Machine-learning estimates, not calculations

TaB (001) on V2AlC (10-10) / estimated r²SCAN+rVV10 / interfacial work of separation 2.89 J/m^2
CaTi2O4 (001) on Ga4GeO8 (201) / estimated r²SCAN+rVV10 (remark: this method failed a lab check: work of separation) / interfacial work of separation 2.7 J/m^2